Properties predicted by machine learning.

ML-HSE06 on a learned potential's paths gives Zn hopping between interstitial positions in S3SeZn4 (P-43m) (ion charge: 2, path: the easiest) a migration barrier of 0.66 eV.
ML-r2SCAN on a learned potential's paths gives Ca hopping between interstitial positions in CaCe2GeO9Y (Pm) (ion charge: 2, path: the easiest) a migration barrier of 0.50 eV.
ML-r2SCAN+rVV10 on a learned potential's paths gives V_Ba migration in BaCa2Te3 (P-3m1) (ion charge: 2, path: the easiest) a migration barrier of 1.55 eV.
ML-r2SCAN on a learned potential's paths predicts that V_C migration in CCoTi3 (Cmcm) (path: the easiest) has a migration barrier of 2.70 eV.